{"compound": "Ge₂Se₁₁Si₂Sr₄", "space_group": "P1̄", "method": "ML-r²SCAN and r²SCAN+rVV10", "electronic permittivity": 5.84}
{"compound": "BNbO₆Sr₂", "space_group": "Fm3̄m", "system": "diffusion of interstitial strontium, ion charge: 2, path: the easiest", "method": "ML-r²SCAN on a learned potential's paths", "migration barrier [eV]": 0.78}
{"compound": "Rh₂ScSrZn₂", "space_group": "P6̄", "method": "ML-DFT (r2SCAN)", "formation energy [eV per atom]": -0.55}
{"compound": "Sc6Tl4Pd5O20", "space_group": "C2/c", "system": "O vacancy, in the growth that favours it most", "method": "ML-r²SCAN with HSE06 band edges", "remark": "further charges may be stable", "formation energy with Fermi level in mid gap [eV]": 1.51}